Machine-learning estimates, not calculations

formula & method & remark & result \\
\hline
I4/mcm Mo2B(101) on P6/mmm ScB2(10-11) & ML-r2SCAN+rVV10 & - & interface separation energy 4.34 J m-2 \\
Os(0001) in contact with Al-terminated 211 MAX-structured Ti$_2$AlN(0001) & ML-r2SCAN+rVV10 & this method has passed no lab check, and failed one on pairs that react & work of interfacial separation per unit area 4.17 J m-2 \\
WO$_3$(001) [P4/nmm]/SrMoO$_4$(001) [I4$_1$/a] stack & ML-r2SCAN+rVV10 & - & interface separation energy 0.64 J m-2 \\
CrB$_4$(101) [Pnnm]/RaF$_2$(111) [Fm$\bar{3}$m] stack & ML-r2SCAN+rVV10 & this method failed a lab check: work of separation & interface separation energy 1.35 J m-2 \\
CoO(100) [Fm$\bar{3}$m]/SiC(100) [F$\bar{4}$3m] stack & ML-r2SCAN+rVV10 & - & interface separation energy 2.35 J m-2 \\
CaSe(100) [Fm$\bar{3}$m]/AlInAs$_2$(001) [P$\bar{4}$m2] [zincblende (100)] stack & ML-r2SCAN+rVV10 & - & interface separation energy 0.8 J m-2 \\
Ta$_2$Se(001) [P4/nmm]/BAs(100) [F$\bar{4}$3m] stack & ML-r2SCAN+rVV10 & this method failed a lab check: work of separation & interface separation energy 0.28 J m-2 \\
NiFe$_2$O$_4$(100) [Imma] [spinel (110)]/CdSe(110) [F$\bar{4}$3m] stack & ML-r2SCAN+rVV10 & - & interface separation energy 1.22 J m-2 \\
TiSe$_2$(0001) [P$\bar{3}$m1]/KN$_3$(001) [I4/mcm] stack & ML-r2SCAN+rVV10 & this method failed a lab check: work of separation & interface separation energy 0.17 J m-2 \\
Sr(111) on TiC(110) (rock salt structure) & ML-r2SCAN+rVV10 & this method has passed no lab check, and failed one on pairs that react & work of interfacial separation per unit area 2.41 J m-2 \\
ScPt(110) [Pm$\bar{3}$m]/HoNiSb(110) [F$\bar{4}$3m] stack & ML-r2SCAN+rVV10 & this method failed a lab check: work of separation & interface separation energy 2.44 J m-2 \\
MgSiAs$_2$(101) [I$\bar{4}$2d]/InAs(100) [F$\bar{4}$3m] stack & ML-r2SCAN+rVV10 & - & interface separation energy 1.18 J m-2 \\
LaCu$_2$(10$\bar{1}$1) [P6/mmm]/MoTe$_2$(0001) [P6$_3$/mmc] stack & ML-r2SCAN+rVV10 & this method failed a lab check: work of separation & interface separation energy 0.95 J m-2 \\
TiW(100) [Fd$\bar{3}$m] [bcc (100)]/TiN(100) [Fm$\bar{3}$m] stack & ML-r2SCAN+rVV10 & - & interface separation energy 2.38 J m-2 \\
CuAl(001) [C2/m]/PtP$_2$(100) [Pa$\bar{3}$] stack & ML-r2SCAN+rVV10 & this method failed a lab check: work of separation & interface separation energy 2.46 J m-2 \\
R-3m SrSn2As2(0001) on P63/mmc NbSe2(0001) & ML-r2SCAN+rVV10 & - & interface separation energy 0.45 J m-2 \\
FeSe$_2$(010) [Pnnm]/TeO$_2$(101) [P4$_1$2$_1$2] stack & ML-r2SCAN+rVV10 & - & interface separation energy 0.36 J m-2 \\
Pb(001) in contact with scheelite-structured CaMoO$_4$(112) & ML-r2SCAN+rVV10 & this method failed a lab check: a work of adhesion's change between two substrates & work of interfacial separation per unit area 0.37 J m-2 \\
Sr$_2$Ge(100) [Pnma]/SiO$_2$(001) [P4$_1$2$_1$2] stack & ML-r2SCAN+rVV10 & - & interface separation energy 2.96 J m-2 \\
P4/nmm SmSF(001) on P42/nmc ZrO2(001) & ML-r2SCAN+rVV10 & - & interface separation energy 0.9 J m-2 \\
ZnSnF$_6$(01$\bar{1}$2) [R$\bar{3}$]/GaPO$_4$(10$\bar{1}$0) [P3$_1$21] stack & ML-r2SCAN+rVV10 & - & interface separation energy 0.91 J m-2 \\
Ca(111) [Fm$\bar{3}$m]/La$_2$GeI$_2$(0001) [R$\bar{3}$m] stack & ML-r2SCAN+rVV10 & this method failed a lab check: work of separation & interface separation energy 0.61 J m-2 \\
Imm2 Cu2SnTe3(101) on Pm-3m Ba3SnO(111) & ML-r2SCAN+rVV10 & - & interface separation energy 1.52 J m-2 \\
Im-3m Cs(100) on Pm-3m CoGa(110) & ML-r2SCAN+rVV10 & - & interface separation energy 0.78 J m-2 \\
P21/m HfTe3(001) on R-3m PdCoO2(01-12) & ML-r2SCAN+rVV10 & - & interface separation energy 0.87 J m-2 \\
Os(0001) in contact with Ti-terminated 211 MAX-structured Ti$_2$SnC(0001) & ML-r2SCAN+rVV10 & this method has passed no lab check, and failed one on pairs that react & work of interfacial separation per unit area 5.74 J m-2 \\
Sm(0001) [P6$_3$/mmc]/Hf$_3$AlN(021) [Cmcm] stack & ML-r2SCAN+rVV10 & - & interface separation energy 2.88 J m-2 \\
TiSi$_2$(021) [Cmcm]/LaRu$_2$(110) [Fd$\bar{3}$m] stack & ML-r2SCAN+rVV10 & - & interface separation energy 4.13 J m-2 \\
Sn(100) [I4$_1$/amd]/Pd$_2$Ge(10$\bar{1}$0) [P$\bar{6}$2m] stack & ML-r2SCAN+rVV10 & - & interface separation energy 2.05 J m-2 \\
Pm-3m PrMg(111) on P21/m HfSe3(001) & ML-r2SCAN+rVV10 & this method failed a lab check: work of separation & interface separation energy 2.33 J m-2 \\
MgAu(100) [Pm$\bar{3}$m]/Bi$_2$Al$_4$O$_9$(100) [Pbam] stack & ML-r2SCAN+rVV10 & this method failed a lab check: work of separation & interface separation energy 0.4 J m-2 \\
W(100) [Pm$\bar{3}$n]/TeO$_3$(01$\bar{1}$2) [R$\bar{3}$c] stack & ML-r2SCAN+rVV10 & this method failed a lab check: work of separation & interface separation energy 7.13 J m-2 \\